Estimates for ideal, clean interfaces

According to ML-estimated r2SCAN+rVV10, Ti2GaC(0001) grown on CeO2(110) (remark: this method failed a lab check: work of separation) has a work of separation per unit area of 3.69 J m-2.

At the ML-estimated r2SCAN+rVV10 level, Ce(001) bonded to Al-ended Ti2AlN(0001) (remark: this method has passed no lab check, and failed one on pairs that react) shows an interface separation energy of 2.43 J m-2.